Machine-learning estimates for materials that may not exist (not first-principles results).

| crystal | space group | theory | predicted band gap [eV] |
|---|---|---|---|
| ScBaBSe4 | P2_1/m, No. 11 | ML-GW (G0W0 from r2SCAN) | 2.43 |
| PdMgSeO6 | Cc, No. 9 | ML-HSE06 | 2.98 |
| SnAlKSb2 | P3m1, No. 156 | ML-HSE06 | 0.73 |
| Zn2MgHgTe4 | I-4, No. 82 | ML-G0W0 with spin-orbit coupling | 1.84 |
| SnIn2BeSb4 | I-42m, No. 121 | ML-HSE06+D3 | 0.43 |
| Zn3AuFe3Cs4H18 | R3, No. 146 | ML-HSE06 | 2.27 |
| YPb2SbO6 | Fm-3m, No. 225 | ML-HSE06 | 3.87 |
| Pt3Cu2AgN6 | P-3m1, No. 164 | ML-HSE06 | 0.00 |
| CoAlCa3O6 | R3, No. 146 | ML-HSE06 | 4.34 |
| Mn8H10I2 | C2/c, No. 15 | ML-HSE06 | 2.52 |
| Fe2Mn2PS3 | P3, No. 143 | ML-HSE06 | 1.11 |
| H10WC11SeN2O2 | P-1 | ML-HSE06 | 2.68 |
| Zr7O8N4 | P-1 | ML-HSE06 | 3.71 |
| CuTh2(PO4)3 | C2/c | ML-HSE06 | 4.83 |
| MoVZn2KO8 | C2/c, No. 15 | ML-HSE06 | 4.54 |
| SnTlRbTeS2 | Pnma, No. 62 | ML-DD-RSH-CAM with spin-orbit coupling | 2.18 |